Machine-learning estimates for known or invented materials

ML-r2SCAN+rVV10 with HSE06 band edges run on silver(001) on top of sodium chloride (001) finished: Schottky barrier Φn = 2.63 eV
ML-HSE run on Bi3PS6(10-2) surface (No. 11), from the bulk band edges finished: valence band maximum below the vacuum level = 5.72 eV
ML-r²SCAN run on PtPd2IrNi2Mn14 (No. 20) finished: plasma energy = 2.38 eV
ML-r2SCAN+rVV10 run on Bi2Fe3Sn (No. 127) finished: shear modulus of elasticity = 24.5 GPa
ML-r2SCAN+U run on Fe16Na12SiO32 (No. 215) finished: compression modulus = 102 GPa
ML-DD-r2SCANH with spin-orbit coupling run on MgClF (P4/nmm) finished: estimated band-gap energy = 9.60 eV
ML-r2SCAN+U and HSE06 run on SrFe2O7B2 (No. 9) finished: εs = 7.8
an ML model of the study of adsorption in HSE06+D4 (starting from r2SCAN+rVV10's structures) run on MgAg2GeS4(010) surface (No. 7) finished: HSE06+D4 adsorption energy of oxygen = 1.63 eV
ML-r²SCAN run on YLaAs4 (P6/mmm), (30-31) surface finished: electron work function = 4.03 eV
ML-r²SCAN run on CoZnO4 (No. 2) finished: estimated band-gap energy = 0.48 eV
ML-r2SCAN and r2SCAN+rVV10 run on Ca2HfS4 (Pbam) finished: εs = 28.7
ML-r2SCAN+rVV10 run on iridium(111) on top of nickel monosilicide (111) (remark: this method failed a lab check) finished: W_sep = 4.20 J m⁻²